Estimates for ideal, clean interfaces

When a Ca(110)/Pd3Sn(111) stack is calculated with estimated r2SCAN+rVV10, the work of separation is 2.2 J m-2.
When Cmc21 BaMgF4(010) on Pnnm FeSe2(101) is calculated with estimated r2SCAN+rVV10, the work of separation is 0.3 J m-2.
We ran estimated r2SCAN+rVV10 on a V3B2(110)/K3Sb(0001) stack (remark: this method failed a lab check: work of separation) and found that its work of separation is 0.98 J m-2.
We ran estimated r2SCAN+rVV10 on a Mo3B2(201)/Li(110) stack and found that its work of separation is 2.38 J m-2.
When a Mg4Nb2O9(0001)/BiOF(001) stack is calculated with estimated r2SCAN+rVV10, the work of separation is 0.8 J m-2.
When a LaSe(100)/Ta2AlC(0001) stack is calculated with estimated r2SCAN+rVV10, the work of separation is 2.05 J m-2.
We ran estimated r2SCAN+rVV10 on a BaMoO4(112)/GdGaO3(100) stack and found that its work of separation is 1.36 J m-2.
We ran estimated r2SCAN+rVV10 on a Hf(10-11)/ThTe(110) stack and found that its work of separation is 2.39 J m-2.
When Ag(111)/HfO2(−111) (baddeleyite type) is calculated with estimated r2SCAN+rVV10 (remark: this method failed a lab check: a work of adhesion's change between two substrates), the work of separation is 0.76 J m-2.
We ran estimated r2SCAN+rVV10 on a Pb2OClF(010)/Si(100) stack and found that its work of separation is 0.74 J m-2.
When a NiSi(001)/Pt3Ge2(100) stack is calculated with estimated r2SCAN+rVV10, the work of separation is 3.27 J m-2.
When a HfIr3(111)/LaSn3(100) stack is calculated with estimated r2SCAN+rVV10, the work of separation is 3.31 J m-2.
We ran estimated r2SCAN+rVV10 on a Nd2O2Se(0001)/Mg4Ta2O9(0001) stack and found that its work of separation is 1.03 J m-2.
When a cubic TaN(100)/LiOH(001) stack is calculated with estimated r2SCAN+rVV10 (remark: this method failed a lab check: work of separation), the work of separation is 0.74 J m-2.
We ran estimated r2SCAN+rVV10 on a Mo2N(001)/cubic PbTiO3(100) stack (remark: this method failed a lab check: work of separation) and found that its work of separation is 2.23 J m-2.
We ran estimated r2SCAN+rVV10 on a Pd3S(111)/Bi2Te3(0001) stack (remark: this method failed a lab check: work of separation) and found that its work of separation is 1.4 J m-2.
When a HfN(100)/Ti3SiC2(10-12) stack is calculated with estimated r2SCAN+rVV10, the work of separation is 3.12 J m-2.
When Fm-3m LaH2(110) on F-43m ThNiSn(110) is calculated with estimated r2SCAN+rVV10 (remark: this method failed a lab check: work of separation), the work of separation is 1.35 J m-2.
When a TiGe2(111)/Li2Te(111) stack is calculated with estimated r2SCAN+rVV10 (remark: this method failed a lab check: work of separation), the work of separation is 0.44 J m-2.
When I41md NbAs(103) on C2/m AlWO4(20-1) is calculated with estimated r2SCAN+rVV10 (remark: this method failed a lab check: work of separation), the work of separation is 0.64 J m-2.
We ran estimated r2SCAN+rVV10 on F-43m BeS(110) on P-4m2 AlInAs2(100) [zincblende (110)] and found that its work of separation is 0.23 J m-2.
When a PdSb2(110)/V(110) stack is calculated with estimated r2SCAN+rVV10, the work of separation is 3.29 J m-2.
When a LaZn(110)/hexagonal La(0001) stack is calculated with estimated r2SCAN+rVV10, the work of separation is 1.73 J m-2.
We ran estimated r2SCAN+rVV10 on a TmTl(110)/PdCoO2(01-12) stack and found that its work of separation is 3.04 J m-2.